Estimates from a network trained on simulations for materials that may not exist (not first-principles results).

| Crystal | Space group | System | Theory | Remark | Result |
|---|---|---|---|---|---|
| Dy₂O₂(CO₃) | C2/c | - | ML-r2SCAN | 4f levels left out | predicted volume deformation potential of the band gap a_V -2.1 eV |
| La₂O₂(TeO₃) | R32 | Pm_La, in the growth that favours it most | ML-r2SCAN+rVV10 with HSE06 band edges | further charges may be stable | charge-state 0 formation energy (E_F at the VB maximum) 0.1 eV |
| NiSn₃Sb₈Pd₂₁Pt₄ | P4/mmm | - | ML-r2SCAN | - | lowest plasmon energy ħω_pl 15 eV |
| Tl₂YITe₄ | P2/m | - | ML-r2SCAN+rVV10 shifted to the HSE06 gap | - | direct-transition absorption coefficient α(589 nm) 7 per μm |
| HoCr(AsO₄)₂ | P-3 | - | ML-r2SCAN+U | - | volume per atom 12 A^3/atom |
| La2CoAg | P4/mnc | - | ML-r2SCAN | - | width of the energy range where the principal components of Re ε differ in sign 0.00 eV |
| CdIn₃AsS₄ | C222₁ | - | ML-r2SCAN+rVV10 | - | net magnetic moment μ 0.00 Bohr magnetons per atom |
| TlNpH₂Cl₈ | P-1 | - | ML-r2SCAN+rVV10 shifted to the HSE06 gap | - | direct-transition absorption coefficient α(589 nm) 0 per μm |
| Hf2TiNi9 | P4/mmm | - | ML-r2SCAN | - | imaginary part of the dielectric constant due to interband transitions at 1.5 eV 40 |
| MnNbTe₂ | Pbcn | - | ML-HSE06+D3 | - | ρ_calc 7.4 g cm⁻³ |
| Ba₄BiAsI₂ | P2/m | - | ML-r2SCAN+rVV10 shifted to the HSE06 gap | - | optical anisotropy Δn (589 nm) 0.14 |
| Sb₂H₆TeI₂ | C2/c | - | ML-r2SCAN+rVV10 | - | predicted volume deformation potential of the band gap a_V 1.7 eV |